Estimates, from a fitted model

For each compound: ML-estimated static dielectric constant ε(0); ML-estimated formation enthalpy per atom [eV/atom]; ML-estimated fundamental gap [eV]
BaGaAsO, 16 -1.7 1.42
CsGdO7V2, 11 -2.8 2.99
Sr5Y2Se5S3, 12 -2.4 2.81
GaBiS3, 23 -0.60 1.83
TmTaTiO6, 26 -3.4 3.60
BiPdNbO6, 38 -1.7 1.74
SrMo2S11Se2, 9 -0.62 1.62
W2MnNiO6 (P2_1/c), 15 -1.9 1.63
Ba3Sr3Mn7NiO21, 25 -2.5 1.82
Mg2B3As3O14, 6.2 -2.2 5.69
Cs2MnO3, 10 -1.8 1.68
Ce2Lu4Se7Cl2O23, 10 -2.3 3.65
V2Fe3H16O16, 11 -1.4 2.19
Li6Mo2Pb2O13, 13 -1.9 2.96
B2PtW4O16, 11 -2.1 2.41
Y0.96Gd0.04MnO3, 18 -3.0 1.32
Ba2DyNbHo0.0027Ce0.0153O6.04 (I4/m), 40 -3.4 3.80
Zr2Sb2O7, 33 -2.7 3.44
YTiNbO6, 25 -3.4 3.62
MnCe2NiO6, 21 -2.9 1.34
Nd2Fe3Zn14GeO22, 11 -2.0 2.75
YPWO7, 11 -2.8 3.95
Cu1.78S0.9Se0.1 (Fm-3m), 14 -0.25 1.96
LiTaNiS4, 21 -1.0 0.93